MnCr2AgO8 (space group P2/m) by ML-r2SCAN+U → d ln M/d ln V 0.1
LaCuRhSi2 (space group I-4m2) by ML-r2SCAN → d ln M/d ln V 3.0
MnGeF6 (space group P2_1/c) by ML-r2SCAN+U → d ln M/d ln V 0.0
CoNi7Ge7RuO25 (space group P1) by ML-r2SCAN+U → d ln M/d ln V 0.2
FeIr4Ag2Ge (space group P4/mmm) by ML-r2SCAN → d ln M/d ln V 0.5
Ca3Ni3PtO8 (space group R-3m) by ML-r2SCAN+U → d ln M/d ln V 0.0
LuCr3(PO4)6 (space group P1) by ML-r2SCAN+U → d ln M/d ln V 0.8